Approximate values from a learned model for possibly hypothetical materials.

With ML-HSE06 with spin–orbit coupling, we obtain for the Hg0.5625Zn0.4375Te/In0.1875Al0.6875Ga0.125As0.375Sb0.625 heterojunction on ZnTe(001) (remark: this method failed a lab check) a hole barrier from the first layer into the second of 0.19 eV.
With ML-HSE06 with spin–orbit coupling, we obtain for the In0.6875Al0.3125P/AlAs heterojunction on AlAs(001) (remark: this method failed a lab check) a hole barrier from the first layer into the second of -0.02 eV.
Calculations on Hg0.6875Zn0.3125Te/Hg0.625Cd0.375Te on CdTe(110) with ML-HSE06 with spin–orbit coupling (remark: this method failed a lab check) yield a hole barrier from the first layer into the second of 0.05 eV.
With ML-HSE06 with spin–orbit coupling, we obtain for CdSe/Hg0.1875Cd0.125Mg0.6875Se on Zn0.125Cd0.875Se(001) (remark: this method failed a lab check) a hole barrier from the first layer into the second of 0.34 eV.
With ML-HSE06 with spin–orbit coupling, we obtain for the Cd0.0625Mg0.9375Se0.6875Te0.3125/Zn0.5Cd0.5Se0.25Te0.75 heterojunction on InP(001) (remark: this method failed a lab check) a hole barrier from the first layer into the second of -0.97 eV.
Calculations on the Ge0.90625Sn0.09375/InP heterojunction on ZnSe(110) with ML-HSE06 with spin–orbit coupling (remark: this method failed a lab check) yield a hole barrier from the first layer into the second of 0.99 eV.
Calculations on the CdS0.375Te0.625/InP0.625Sb0.375 heterojunction on GaSb(110) with ML-HSE06 with spin–orbit coupling (remark: this method failed a lab check) yield a hole barrier from the first layer into the second of -0.43 eV.
With ML-HSE06 with spin–orbit coupling, we obtain for the GaAs/Hg0.0625Zn0.9375S0.8125Te0.1875 heterojunction on AlAs0.875Sb0.125(001) (remark: this method failed a lab check) a hole barrier from the first layer into the second of 0.73 eV.